Surrogate-model predictions

crystal & system & theory & remark & result \\
\hline
monoclinic HfO2 & As occupying one Hf site immediately neighbouring the Zr_Hf substitutional defect & ML-predicted HSE06 & shallow levels aren't counted & -1/-3 transition level relative to the CBM (downward) 0.86 eV \\
B4 ZnO & nearest-neighbour configuration of Cu at a site normally held by Zn and substitutional Cu on the Zn site & ML-HSE06 & shallow levels aren't counted & 0/-1 level below the conduction band minimum 0.03 eV \\
orthorhombic Si2N2O & nearest-neighbour pair of an interstitial Cu atom and the O monovacancy & ML-predicted HSE06 & shallow levels aren't counted & depth of the 0/-1 level below the CBM 2.08 eV \\
diamond & As in place of one C atom next to Pd on the C site & surrogate HSE06 & shallow levels aren't counted & charge transition level (0/-1) below the conduction band minimum 2.25 eV \\
beta-Ga2O3 & complex of Nb in place of one Ga atom and Re on the Ga site & estimated HSE06 & shallow levels aren't counted & +5/+4 transition level relative to the CBM (downward) 3.22 eV \\
tetragonal SrTiO3 & Ta replacing a Sr atom beside Si at a Sr site & estimated HSE06 & shallow levels aren't counted & +3/+2 level below the conduction band minimum 0.41 eV \\
monoclinic ZrO2 & Nb occupying one Zr site directly beside a single C atom replacing Zr & surrogate HSE06 & shallow levels aren't counted & ε(+1/-1) measured down from the conduction band edge 1.26 eV \\
h-BN & Sc substituting for B directly beside the C_B substitutional defect & ML-estimated HSE06 & shallow levels aren't counted & -1/-2 thermodynamic level below the CBM 0.07 eV \\
zinc-blende GaAs & Fe on Ga's site next to W on Ga's site & ML-estimated HSE06 & shallow levels aren't counted & 0/-1 thermodynamic level below the CBM 0.11 eV \\
CuAu-type InGaAs2 & nearest-neighbor pair of substitutional Re on the Ga sublattice and a Cd_In substitution, an ordered alloy & ML-predicted HSE06 & shallow levels aren't counted & transition level below conduction band (+1/0) 0.23 eV \\
α-Al2O3 & single F atom replacing O adjacent to one Li atom in an interstitial position & surrogate HSE06 & shallow levels aren't counted & transition level below conduction band (+2/0) 1.51 eV \\